Rough figures, taken from calculations and perturbed at random.

The shift of the band offsets (GaAs less Ge) that approximate HSE06 assigns to Sn substituting for Ge at the interface between GaAs and the Ge(001) substrate (1.55×10¹⁴ per cm²) is 0.0 eV.
Note that the approximate r²SCAN shift of the band offsets (In0.25Ga0.75As less GaAs) for phosphorus substituted for arsenic at the interface of In0.25Ga0.75As grown on GaAs(001) (0.78×10¹⁴ per cm²) is 0.00 eV.
If approximate HSE06 is used for substitutional Al on the Ga or In site at the In0.25Ga0.75As/GaAs(001) heterointerface (1.56×10¹⁴ per cm²), the resulting shift of the band offsets (In0.25Ga0.75As less GaAs) is about 0.01 eV.
In the approximate r²SCAN description of tin substituted for germanium or silicon at the interface of Si0.5Ge0.5 grown on Si(001) (0.84×10¹⁴ per cm²) (remark: the alloy is an ordered stand-in), the shift of the band offsets (Si0.5Ge0.5 less Si) is about 0.02 eV.
The predicted shift of the band offsets (GaAs less Ge) for C in place of Ge at the interface of GaAs on Ge(001) (0.78×10¹⁴ per cm²), using approximate r²SCAN, is 0.0 eV.
For the shift of the band offsets (In0.5Al0.5P less In0.5Ga0.5P) for bismuth substituted for phosphorus at the interface of In0.5Al0.5P grown on In0.5Ga0.5P(001) (0.78×10¹⁴ per cm²), the approximate r²SCAN value is about -0.03 eV.
Using approximate HSE06, we find that the shift of the band offsets (AlAs less GaAs) for Fe in place of Al or Ga at the interface of AlAs on GaAs(001) (1.56×10¹⁴ per cm²) is about 0.0 eV.
In the approximate r²SCAN description of substitutional Sc on the Ga or In site at the In0.25Ga0.75N/GaN(0001) heterointerface (2.85×10¹⁴ per cm²) (remark: a nearly equal site gives another shift), the shift of the band offsets (In0.25Ga0.75N less GaN) is about 0.12 eV.
Going by approximate HSE06, the shift of the band offsets (GaAs less Ge) for Pb substituting for Ge at the interface between GaAs and the Ge(110) substrate (1.46×10¹⁴ per cm²) should be 0.05 eV.
For substitutional Sc on the Al or In site at the In0.5Al0.5As/InP(001) heterointerface (1.43×10¹⁴ per cm²), the approximate r²SCAN shift of the band offsets (In0.5Al0.5As less InP) is 0.0 eV.
Property: shift of the band offsets (Al0.5Ga0.5As less GaAs); system: Cl as an interstitial at the interface of Al0.5Ga0.5As on GaAs(001) (1.56×10¹⁴ per cm²); approximate r²SCAN value: about 0.08 eV.
Within the approximate r²SCAN approximation, the shift of the band offsets (Ge less Si) for Pb in place of Ge or Si at the interface of Ge on Si(110) (1.59×10¹⁴ per cm²) takes the value about 0.00 eV.
